# Predictions of a model fitted to DFT

According to ML-HSE06 + spin-orbit coupling, the Ga₀.₇₅In₀.₂₅As/CdSe interface, (001) orientation, at the in-plane lattice constant of GaSb (remark: this method failed a lab check) has an electron barrier from the first layer into the second of 0.2 eV.
At the ML-DFT (r2SCAN) level, Mg5Zn3MoSi3O17 in P1 shows a shear modulus of 45 GPa.
At the ML-r2SCAN+rVV10 with HSE06 band edges level, Zr₃GeO₈(101) (I4̄2m) with a MgB₂(101̄1) (P6/mmm) overlayer (remark: this method failed a lab check) shows an electron barrier of 1.3 eV.
According to ML-r2SCAN+U, triclinic RbLiPuCr₅O₁₅ in P1̄, triclinic has an electron effective mass of 15 electron masses.
At the ML-r2SCAN+rVV10 level, monoclinic MgBe₂Se₃ in Cc, monoclinic shows a bulk modulus of 69 GPa.
At the ML-hybrid DFT (HSE06) level, cubic ordered Ge₀.₁₂₅Si₀.₈₇₅C in F4̄3m, cubic shows a predicted band gap of 2.3 eV.
At the ML model of a dielectric-dependent hybrid + spin-orbit coupling level, the β-Ga₁.₅Al₀.₅O₃/β-Ga₁.₅In₀.₅O₃ interface, (001) orientation, at the in-plane lattice constant of β-Al₁.₂₅In₀.₂₅Ga₀.₅O₃ (remark: this method failed a lab check) shows an electron barrier from the first layer into the second of -0.8 eV.
According to ML-DFT (r2SCAN), tetragonal Ba₂As₄Os₃Ru in I4/mmm, tetragonal has a phonon-limited resistivity at 300 K of 40 μΩ cm.